# Estimates from a network trained on simulations (not calculations)

Formula  Symmetry  System  Theory  Remark  Result
Li3SnIn3O8  C2/m, #12  -  ML-r²SCAN  -  estimated band-gap energy 2.95 eV
HfIr6Ga5  Immm, #71  -  ML-r²SCAN  -  incompressibility 240 GPa
SnNbS2  P-6m2, #187  -  ML-r²SCAN+rVV10  -  incompressibility 76 GPa
Ag(100) (Fm-3m) on La2Sn2O7(100) (Fd-3m)  -  -  ML-r²SCAN+rVV10 with HSE06 band edges  this method failed a lab check  Schottky barrier Φ_n 1.87 eV
ScAs/Si(110) interface, with Ge segregated at the interface  -  -  ML-r²SCAN with HSE06 band edges  this method failed a lab check  Schottky barrier Φ_n 0.47 eV
BeMgTe2  Cm, #8  vacant Be site (Va_Be)  ML-HSE06  further charges may be stable  transition level ε(0/-) measured from the VBM 0.64 eV
Ba3TiO5  P4/mmm, #123  (101) face  ML-r²SCAN  -  surface formation energy 0.68 J m⁻²
TlCa2TaO6  P2_1/c, #14  neutral vacant O site (Va_O), O-rich  ML-r²SCAN  -  ΔE_f 2.83 eV
MgZn2Se3  Imm2, #44  interstitial Se (Se_i)  ML-r²SCAN+rVV10 with HSE06 band edges  further charges may be stable  transition level ε(+/0) measured from the VBM 0.38 eV
Sn(100) bonded to ZrO2-terminated BaZrO3(001)  -  -  ML-r²SCAN+rVV10  this method failed a lab check  W_sep 0.66 J m⁻²
K8As2Se  P1, #1  -  ML-r²SCAN+rVV10  -  estimated band-gap energy 0.74 eV
GaRhSbO6  P312, #149  -  ML-r²SCAN  -  shear elastic modulus 97 GPa
Tc3Co  R-3m, #166  -  ML-r²SCAN  -  bulk resistivity at room temperature 28.1 μΩ-cm
Y35CuSb18Be18  P3m1  -  ML-r²SCAN  -  incompressibility 71 GPa
NaMgFe(SO4)3  R3c  neutral O vacancy, O-rich  ML-r²SCAN  -  ΔE_f 2.76 eV
Ti2TcNi4Ge6  Immm  -  ML-r²SCAN, quasi-harmonic to first order  -  average linear CTE at 300 K (r2SCAN) 11.7 10⁻⁶/K
single-layer ZrNCl on a Cu(100) electrode  -  -  ML-r²SCAN+rVV10 with HSE06 band edges  this method failed a lab check  Schottky barrier Φ_n 0.12 eV
Pt2Si(101) (I4/mmm)/SnS(100) (Pnma) junction  -  -  ML-r²SCAN+rVV10  this method failed a lab check  W_sep 1.01 J m⁻²
Gd2YCrO6  Pna21  -  ML-r²SCAN+U  -  CBM effective mass 6.2 m₀
Bi2ZrSnS6  P2_1/m, #11  (20-1) face  an ML model of the study of adsorption in HSE06 (starting from r²SCAN's structures)  -  NH3 adsorption energy (HSE06) -0.63 eV
Pm-3m Na3OCl(110) on F-43m GaSb(110)  -  -  ML-r²SCAN+rVV10 with HSE06 band edges  -  valence band offset ΔE_v (positive if lower in GaSb) -1.87 eV
interface between a-La0.8Zr0.2O1.6 and single-layer MoSe2  -  -  ML-r²SCAN with hybrid band edges  a learned potential made the glass; this method failed a lab check  ΔE_c (barrier for electrons) 3.30 eV
KSrP  Pnma, #62  -  ML-r²SCAN, over all directions  -  CBM effective mass 0.29 m₀
Co(0001) bonded to TaB(111)  -  -  ML-r²SCAN+rVV10  this method failed a lab check  W_sep 4.67 J m⁻²
Bi3AlO6  P2_1, #4  Cl at the O position (Cl_O)  ML-r²SCAN+rVV10 with HSE06 band edges  further charges may be stable  transition level ε(0/-) measured from the VBM 3.29 eV
FrCuInF6  Imma, #74  -  ML-r²SCAN  without LO-TO splitting  highest Γ-point phonon frequency 551 cm⁻¹
RbAlP  I4mm, #107  -  ML-r²SCAN  -  heat of formation -0.46 eV/atom
Ca3Mg9Te4O24  Aea2, #41  interstitial H atom (H_i)  an ML model of the study of a defect (r²SCAN, against HSE06's band edges)  further charges may be stable  defect formation energy (DFE) with E_F at the center of the band gap, under defect-favoring growth conditions 0.22 eV
amorphous Hf80Al20 oxynitride with 5% N  -  -  ML-r²SCAN+rVV10  a learned potential made the glass  formation energy per atom -3.53 eV/atom
CrB(010) (Cmcm) on ZnO(10-10) (P6_3mc)  -  -  ML-r²SCAN+rVV10 with HSE06 band edges  this method failed a lab check  Schottky barrier Φ_n 0.03 eV
Li0.51Si0.32Zr0.11B0.06O1.205 glass  -  -  ML-r²SCAN+rVV10  a learned potential made the glass  Young's modulus of elasticity 77 GPa
face-centered cubic Rh  -  isolated Si solute atom  ML-r²SCAN  -  E_sol relative to the pure solute element -1.57 eV